At the ML-r²SCAN+rVV10 level, GeTeSe glass (atomic ratio Ge:Te:Se = 36:16:48) (remark: a learned potential made the glass) shows a Young's modulus of elasticity of 19.7 GPa.
At the ML-r²SCAN+rVV10 level, Hf24.7Ta5.2Ge2.6O67.5 glass (remark: a learned potential made the glass) shows a Young's modulus of elasticity of 135 GPa.